Estimates, from a fitted model

# ML-estimated energy gap [electron volts]; ML-estimated shear modulus μ [GPa]; ML-estimated bulk modulus [GPa]; ML-estimated average atomic volume [Å³/atom]; ML-estimated high-frequency permittivity
Pb3Ta2CaO9 = 3.64 52 88 14.27 5.5
Ga2Na2GeTe6 = 1.30 8.9 19.2 31.8 7.3
CeSe2O6 = 3.52 19.6 37.9 15.52 3.29
ZnSb2Te = 0.58 22.0 39.4 29.2 16.3
Hg3Na2Si2O8 = 3.32 27.3 74 13.58 3.42
Eu0.9Nd0.1RbO3 = 2.79 26.9 64 17.31 3.78
Ga0.47In0.53P = 1.91 41.7 78 22.8 9.2
Sr4OsO6 = 0.88 50.1 113 14.72 4.57
SnGa2GeSe6 = 1.74 16.6 31.5 26.3 8.2
Cs1.2Cr0.8TiCu2Se4 = 0.95 18.1 34.2 24.2 6.8
Bi1.6Al0.4Se3 = 0.64 17.4 43.1 27.4 15.7
LuSb0.15N0.85 = 1.09 94 150 15.73 9.5
Bi5RbS8 = 1.02 18.3 34.6 26.7 11.0
Na4.09Li0.91GeAs3 = 1.21 17.1 28.7 23.1 7.5
Ga2HgO4 = 2.98 47.5 160 11.86 4.11
V2Cs3S11O = 1.57 7.3 14.0 27.9 4.47
Cu0.07Ti0.93O2 = 3.02 78 195 11.12 5.8
Te0.5S0.5 = 1.38 12.4 17.0 27.7 11.4
RbTaS3 = 1.05 15.6 29.2 25.5 6.7
Co0.5Ni0.5I2 = 2.29 9.8 17.2 30.2 5.5
Lu0.46Y0.54H0.2O1.4 = 4.98 74 141 13.07 4.00
Gd2Hf2Se0.06S1.94O5 = 3.28 69 136 15.97 5.2
HgH5C6N5O2 = 3.14 5.9 11.3 11.44 3.10
Pb0.75Hg0.25S = 1.37 18.9 40.2 25.3 11.7